Estimates for ideal, clean interfaces

Crystal & Method & Remark & Ideal work of separation [J/m²] \\
\hline
CdS(11$\bar{2}$0) (P6$_3$mc)/AlF$_3$(01$\bar{1}$2) (R$\bar{3}$c) stack & surrogate r²SCAN+rVV10 & - & 0.87 \\
MgF$_2$(101) (P4$_2$/mnm)/TiO$_2$(110) (P4$_2$/mnm) stack & surrogate r²SCAN+rVV10 & - & 0.87 \\
YSi(001) (Cmcm)/SnO$_2$(100) (P4$_2$/mnm) stack & surrogate r²SCAN+rVV10 & this method failed a lab check: work of separation & 2.04 \\
VB(010) (Cmcm)/CaO$_2$(001) (I4/mmm) stack & surrogate r²SCAN+rVV10 & this method failed a lab check: work of separation & 6.62 \\
NiMnSb(111) [F-43m] on a BaSnF6(11-20) [R-3] substrate & surrogate r²SCAN+rVV10 & this method failed a lab check: work of separation & 1.45 \\
LaCu$_2$(0001) (P6/mmm)/Al(111) (Fm$\bar{3}$m) stack & surrogate r²SCAN+rVV10 & - & 2.63 \\
Gd$_2$BiO$_2$(001) (I4/mmm)/Hf(10$\bar{1}$0) (P6$_3$/mmc) stack & surrogate r²SCAN+rVV10 & - & 2.75 \\
TaO$_2$(100) (P4$_2$/mnm)/Cu(100) (Fm$\bar{3}$m) stack & surrogate r²SCAN+rVV10 & - & 0.83 \\